Rough figures, taken from calculations and perturbed at random

approximate HSE06 run on diamond cubic Si (Fd3̄m), nickel–gallium defect pair (Niᵢ–Ga_Si) finished: binding energy of the complex (positive means attraction) for Fermi energy at the valence band edge = 1.06 eV
approximate HSE06 run on zinc-blende CdTe (F4̄3m), vacancy–phosphorus defect pair (VTe–PTe) finished: binding energy of the complex (positive means attraction) for (P_Te–Vac_Te)⁺ formed from P_Te⁻ + Vac_Te²⁺ = 0.35 eV
approximate HSE06 run on beta-Ga₂O₃, oxygen–indium defect pair (Oᵢ–In_Ga) finished: binding energy of the complex (positive means attraction) for (In_Ga–Oᵢ)²⁻ formed from In_Ga⁰ + Oᵢ²⁻ = 0.05 eV
approximate HSE06 run on m-ZrO₂, calcium–aluminum defect pair (CaZr–AlZr) finished: binding energy of the complex (positive means attraction) for (Al_Zr–Ca_Zr)³⁻ formed from Al_Zr⁻ + Ca_Zr²⁻ = 0.03 eV
approximate HSE06 run on zinc-blende GaP, vacancy–cadmium defect pair (VP–CdGa) (remark: v_P can rearrange into a lower defect) finished: binding energy of the complex (positive means attraction) for neutral defects = 2.43 eV
approximate HSE06 run on InGaZnO₄ (P2/m), vacancy–aluminum defect pair (VIn–AlGa), an ordered alloy (remark: the host may rearrange around Al_Ga–v_In(0); Al_Ga–v_In can rearrange into a lower defect; the host may rearrange around v_In(0)) finished: binding energy of the complex (positive means attraction) for (Al_Ga–Vac_In)⁰ formed from Al_Ga⁰ + Vac_In⁰ = -0.14 eV
approximate HSE06 run on polar orthorhombic HfO₂ (Pca2₁), scandium–magnesium defect pair (ScHf–MgHf) finished: binding energy of the complex (positive means attraction) for (Mg_Hf–Sc_Hf)³⁻ formed from Mg_Hf²⁻ + Sc_Hf⁻ = -0.31 eV
approximate HSE06 run on alpha-SnO (P4/nmm), vacancy–nitrogen defect pair (VO–NO) finished: binding energy of the complex (positive means attraction) for (N_O–Vac_O)⁻ formed from N_O⁻ + Vac_O⁰ = 0.05 eV
approximate HSE06 run on zinc-blende InP (F4̄3m), vacancy–oxygen defect pair (VIn–OP) (remark: O_P–v_In can rearrange into a lower defect; v_In(0) can rearrange into a lower defect; the host may rearrange around v_In(0); v_In can rearrange into a lower defect) finished: binding energy of the complex (positive means attraction) for neutral defects = 1.98 eV
approximate HSE06 run on B4 ZnO, vacancy–lithium defect pair (VZn–LiZn) (remark: Li_Zn–v_Zn(+1) can rearrange into a lower defect; a level of Li_Zn(0) may be missing; Li_Zn probably holds its hole too weakly here) finished: binding energy of the complex (positive means attraction) for (Li_Zn–Vac_Zn)⁺ formed from Li_Zn⁰ + Vac_Zn⁺ = 1 eV
approximate HSE06 run on C (Fd-3m), S on C's site next to interstitial H finished: binding energy of the complex (positive means attraction) for (S_C–Hᵢ)⁺ formed from S_C⁺ + Hᵢ⁰ = 3.31 eV
approximate HSE06 run on zinc-blende ZnS (F4̄3m), hydrogen–vacancy defect pair (Hᵢ–Vac_S) finished: binding energy of the complex (positive means attraction) for (Vac_S–Hᵢ)⁺ formed from Vac_S⁰ + Hᵢ⁺ = 1.98 eV